Calculated results with some random noise added

* cubic GaSb, Si on Sb's site next to a vacancy of Ga: approximate HSE06 (remark: Si_Sb–v_Ga can rearrange into a lower defect) (-2/-3) level measured from the valence band maximum 0.89 eV
* monoclinic Ga2O3, 1NN complex of the S_O substitutional defect with C at a site normally held by O: approximate HSE06 (remark: at or just beyond a band edge in HSE06) 0/-2 charge-state transition energy above the VBM 4.74 eV
* monoclinic HfO2, Hf vacancy beside Si at a Hf site: approximate HSE06 (remark: Si_Hf–v_Hf(-4) may not be converged; Si_Hf–v_Hf can rearrange into a lower defect) ε(-3/-4) − E_V 1.65 eV
* β-Si3N4, C substituting for N and an empty N lattice site on neighbouring sites: approximate HSE06 thermodynamic charge transition level (+2/0) from the valence band 0.89 eV
* monoclinic ZrO2, extra O atom between lattice sites adjacent to Nb at a site normally held by Zr: approximate HSE06 -1/-2 level, VBM-referenced 4.38 eV
* 4H-SiC, H atom at an interstitial site beside substitutional B on the C sublattice: approximate HSE06 E(0/-2) − E_VBM 3.11 eV
* bulk hexagonal BN, substitutional Si on the B sublattice: approximate HSE06 thermodynamic 0/-1 level above the valence band 3.96 eV
* hafnon, HfSiO4, missing oxygen atom beside a titanium atom occupying a hafnium site: approximate HSE06 +1/0 thermodynamic level (from VBM) 3.14 eV
* hexagonal La2O3, Sr substituting for La as a nearest neighbour of Sr substituting for La: approximate HSE06 (remark: the host may rearrange around Sr_La–Sr_La(0)) (0/-2) level measured from the valence band maximum 1.07 eV
* diamond, complex of an interstitial H atom and Sn on the C sublattice at nearest-neighbour separation: approximate HSE06 (0/-1) level measured from the valence band maximum 3.85 eV
* bixbyite In2O3 (space group Ia-3), complex of the In vacancy and a F atom at an interstitial site: approximate HSE06 (remark: v_In–F_i(-2) can rearrange into a lower defect; the host may rearrange around v_In–F_i(-2); v_In–F_i(-4) may not be converged; v_In–F_i can rearrange into a lower defect; at or just beyond a band edge in HSE06) -2/-4 ionization level above the VBM 2.7 eV
* zinc-blende GaAs (space group F-43m), V_As defect directly beside one Si atom in place of a host Ga atom: approximate HSE06 (remark: Si_Ga–v_As can rearrange into a lower defect) transition level above valence band (+2/0) 0.6 eV
* wurtzite GaN, H_i interstitial beside Li replacing a Ga atom: approximate HSE06 +1/0 charge-state transition energy above the VBM 0.15 eV